Rough figures, taken from calculations and perturbed at random

Crystal	Space group	Case	Functional	Remark	Result
ZrO2	-	He_int [0], monoclinic	approximate HSE06	-	kinetic barrier to long-range diffusion (within the (1 0 0) plane) 1.65 eV
SiC	P63mc	migration of interstitial Hf, 4H, charge 0	approximate r2SCAN	The lowest form's or the saddle's largest moves, in the smaller cell and then in HSE06, add up to over 0.8 Å, so HSE06's value is less sure	migration barrier (within the (0 0 1) plane) 1.53 eV